Within ML-r2SCAN on a learned potential's paths, Ge migration by the vacancy mechanism in Hf4Ge3Si (space group P21/m) (path: the easiest) is found to have an activation energy for migration of 0.82 eV.

A dilute Nb solute in Ti (space group Im-3m) was studied in ML-r²SCAN, where its heat of solution with respect to the pure elemental solute equals 0.28 eV.

Al and Ca on each other's sites in Ca3AlB (space group Pm-3m) (charge: 0) was studied in ML-r²SCAN, where its E<sub>f</sub> (close antisite pair) equals 1.98 eV.

Within ML-r2SCAN+rVV10, a ZrTe<sub>2</sub> contact to 1L phosphorene is found to have an ideal work of separation (unrelaxed) of 0.28 J/m².

Bi2Te3 (space group Cmcm) was studied in ML-GW (G0W0 from r2SCAN), where its predicted electronic band gap equals 0.66 eV.

Ba<sub>4</sub>La<sub>6</sub>Mg<sub>5</sub>Sn<sub>6</sub>P<sub>4</sub> (space group P-3m1, no. 164) was studied in ML-r²SCAN, where its compression modulus equals 47.0 GPa.

Within ML-r2SCAN+rVV10 with HSE06 band edges, the Tl(0001)/tetragonal zirconia-type HfO<sub>2</sub>(001) interface is found to have an n-type Schottky barrier of 1.26 eV.

Within ML-r²SCAN, CdSe(000-1) contacted by TaAl<sub>3</sub> is found to have an interface energy of 0.80 J/m².

largely disordered MgSr/amorphous Al<sub>2</sub>O<sub>3</sub> was studied in ML-r²SCAN (remark: a learned potential made the glass), where its work of separation W<sub>sep</sub> without relaxation equals 2.70 J/m².

V2AlC on AlSb(001) was studied in ML-r2SCAN with HSE06 band edges (remark: this method failed a lab check), where its n-type Schottky barrier equals 0.89 eV.

AuAl<sub>5</sub>Te<sub>8</sub> (space group P-42m, no. 111) was studied in ML-r2SCAN+rVV10, where its compression modulus equals 38.0 GPa.

amorphous Si46Bi30Mg24 oxide was studied in ML-r2SCAN+rVV10 (remark: a learned potential made the glass), where its mass density (ρ) equals 4.87 g/cm^3.

Ta on Mo's site in Mo4O4(PO4)5 (space group Cc) was studied in ML-HSE06 (remark: further charges may be stable), where its (+/0) defect level above the top of the valence band equals 0.62 eV.

Within ML-r2SCAN with HSE06 band edges, InAlAs<sub>2</sub>(001) contacted by LaRh<sub>3</sub> (remark: this method failed a lab check) is found to have an n-type Schottky barrier of 0.35 eV.

The (001) surface of La<sub>4</sub>N<sub>2</sub>Te<sub>2</sub>S (space group C2/m, no. 12) (from the bulk band edges) was studied in ML-HSE06, where its VBM depth below vacuum equals 5.56 eV.

Within ML-r2SCAN on a learned potential's paths, Au migration by the vacancy mechanism in Mg2PdAu (space group Immm) (path: the easiest) is found to have an activation energy for migration of 1.34 eV.